Approximate values: calculated results with some random noise added.

Our approximate HSE estimate of the double acceptor level (−/2−) below E_c for a vacancy on the sulfur sublattice in molybdenite (MoS2) (No. 194) is about -0.15 eV.
For the acceptor level (0/−) below E_c of a pair made of a vacancy on the magnesium sublattice and an interstitial hydrogen atom in B1 MgO, approximate HSE yields about 5.95 eV.
Checked the approximate HSE transition level (3+/0) below E_c for a pair made of a germanium atom occupying an indium lattice site and a nitrogen atom occupying an oxygen lattice site in bixbyite In2O3 (No. 206) and got 1.18 eV.
If approximate PBE0 is used for N on O's site next to Ti on Ga's site in β-Ga2O3 (C2/m) (remark: at or just beyond a band edge in HSE06), the resulting acceptor level (0/−) below E_c is 0.33 eV.
Question: For La on Sr's site next to Mg on Ti's site in tetragonal SrTiO3 (I4/mcm) (remark: sensitive to the host's soft mode; the perfect host can distort, which the reference lacks; the host may rearrange around La_Sr–Mg_Ti(+1)), what is the transition level (+/−) below E_c in approximate HSE? Answer: about 2.23 eV.
Going by approximate HSE, the triple donor level (3+/2+) below E_c for a pair made of an arsenic atom occupying a silicon lattice site and a fluorine atom occupying a carbon lattice site in 4H-SiC (No. 186) (remark: at or just beyond a band edge in HSE06) should be 3.1 eV.
Within the approximate HSE approximation, the transition level (0/2−) below E_c for a magnesium atom occupying a zirconium lattice site in monoclinic ZrO2 (No. 14) takes the value 3.81 eV.
If approximate HSE is used for C on Ga's site next to interstitial F in wurtzite GaN (P63mc) (remark: C_Ga–F_i(+2) can rearrange into a lower defect; C_Ga–F_i can rearrange into a lower defect), the resulting double donor level (2+/+) below E_c is about 3.0 eV.
As for a pair made of an aluminum atom occupying a lanthanum lattice site and a nitrogen atom occupying an oxygen lattice site in hexagonal La2O3 (remark: the host may rearrange around Al_La–N_O(+7); Al_La–N_O(+7) may not be converged; Al_La–N_O(+5) may not be converged), the transition level (7+/5+) below E_c with approximate HSE comes out at 5.06 eV.
Modelling Si on Al's site next to a vacancy of N in wurtzite AlN (P63mc) (remark: Si_Al–v_N(+4) may not be converged) with approximate HSE, one finds that the transition level (4+/2+) below E_c is 4.7 eV.
Property: double acceptor level (−/2−) below E_c; system: a pair made of a carbon atom occupying a nitrogen lattice site and a hafnium atom occupying a silicon lattice site in β-Si3N4 (remark: some electrons of C_N–Hf_Si(-2) may be the host's own); approximate HSE value: about 0.28 eV.
With approximate HSE, the acceptor level (0/−) below E_c for a pair made of a carbon atom occupying an oxygen lattice site and a silicon atom occupying a gallium lattice site in monoclinic Ga2O3 is about 0.96 eV.
As for a pair made of a tellurium atom occupying an antimony lattice site and a vacancy on the antimony sublattice in cubic GaSb (remark: the host may rearrange around Te_Sb–v_Sb(+2); Te_Sb–v_Sb(0) can rearrange into a lower defect; the host may rearrange around Te_Sb–v_Sb(0); Te_Sb–v_Sb can rearrange into a lower defect), the transition level (2+/0) below E_c with approximate HSE comes out at about 0.68 eV.
Applied to a pair made of a vacancy on the silicon sublattice and an interstitial hydrogen atom in 4H-SiC (remark: v_Si–H_i can rearrange into a lower defect), approximate HSE gives the double acceptor level (−/2−) below E_c as about 0.64 eV.
Question: For a pair made of a substitutional boron dopant and a substitutional sulfur dopant in c-Si, what is the donor level (+/0) below E_c in approximate HSE? Answer: 0.39 eV.
With exchange and correlation described by approximate HSE, the transition level (2+/2−) below E_c for Ba on Hf's site next to C on O's site in monoclinic HfO2 (P21/c) (remark: Ba_Hf–C_O(-2) has rearranged away from the named sites; the host may rearrange around Ba_Hf–C_O(-2)) is about 2.3 eV.
